Values estimated by a neural network for materials that may not exist

Q: What does an ML model of a dielectric-dependent hybrid + spin-orbit coupling give for the junction between β-Al₀.₅In₀.₂₅Ga₁.₂₅O₃ and β-AlₓIn₁₋ₓGaO₃ (x = 0.5) on β-Al₁.₅Ga₀.₅O₃(−201) (remark: this method failed a lab check)?
A: The hole barrier from β-Al₀.₅In₀.₂₅Ga₁.₂₅O₃ into β-Al₀.₅In₀.₅GaO₃ is -0.27 eV.

Task: estimate the ML-r2SCAN result for cubic Co₂Si₆Ni₁₂Ir (Fm-3m).
Answer: plasma energy 2.74 eV

Task: estimate the ML-r2SCAN+rVV10 result for TiN(001) on LaInO3(100) (orthorhombic perovskite structure) (remark: this method failed a lab check).
Answer: interfacial work of separation 1.86 J m⁻²

Q: What does ML-r2SCAN+U+rVV10 and HSE06 give for PbMn2I6 (C2/m)?
A: The optical permittivity ε_opt is 4.96.

Q: What does ML-r2SCAN give for monoclinic LaGeO₂N (C2/c) (remark: without LO-TO splitting)?
A: The highest phonon wavenumber at q = 0 (without LO–TO splitting) is 869 1/cm.

Task: estimate the ML-r2SCAN+rVV10 result for a Nb₂O₅(111)/IrF₃(01-12) junction, lattice match 2 (remark: this method failed a lab check).
Answer: interfacial work of separation 1.61 J m⁻²

Task: estimate the ML-r2SCAN+rVV10 with HSE06 band edges result for a TaSi₂(10-10)/CaZn₂As₂(10-11) stack (remark: this method failed a lab check).
Answer: Schottky barrier Φ_n 0.80 eV

Q: What does ML-r2SCAN+rVV10 with HSE06 band edges give for Au(001) on GeO2(100) (rutile structure)?
A: The Schottky barrier Φ_n is -0.17 eV.

Q: What does ML-HSE06 give for tetragonal VCuAs₄Pb (I4mm)?
A: The predicted E_g is 0.00 eV.

Task: estimate the ML-r2SCAN result for monoclinic Ga₅VTi₆ (P2/m).
Answer: bulk modulus K 121 GPa

Task: estimate the ML-r2SCAN result for the a-SiO₂/a-HfO₂ heterostructure with a ternary oxide interlayer of 50 cation% Gd and 50 cation% Zr (remark: a learned potential made the glass; this method failed a lab check; the HfO2 is largely crystalline).
Answer: ΔV_th -0.257 V

Q: What does ML-HSE06 give for Vac_{V} in orthorhombic VCd₂N₃ (Cmc2₁) (remark: further charges may be stable)?
A: The trap level E_t − E_v (0/+) is 1.80 eV.